formula; space group; system; method; result
CoAs(100) slab; Pnma; -; an ML model of the study of adsorption in HSE06 (starting from r2SCAN's structures); hydrogen adsorption energy calculated with the HSE06 hybrid functional -0.19 eV
MgAl2Sn2(111) slab; Pmmm; -; ML-RPBE; C adsorption energy (RPBE) 3.06 eV
Rh2TiSn; Fm-3m; (100) surface; ML-RPBE; S adsorption energy (RPBE) -2.06 eV
La6In2C(110) slab; Fm-3m; -; ML-RPBE; N adsorption energy (RPBE) -2.13 eV
Ni2GaAs(010) slab; Pmn21; -; an ML model of the study of adsorption in HSE06 (starting from r2SCAN's structures); HSE06 adsorption energy of CO -1.20 eV
TiCr2B4(001) slab; Immm; -; an ML model of the study of adsorption in HSE06 (starting from r2SCAN's structures); oxygen adsorption energy calculated with the HSE06 hybrid functional -1.31 eV
Hf4AuSb; C2/m; (111) surface; ML-RPBE; O adsorption energy (RPBE) -2.90 eV
Sc3CoTe4Cl4O12(110) slab; P21/c; -; ML-r2SCAN; sulfur adsorption energy calculated with the r²SCAN functional 0.52 eV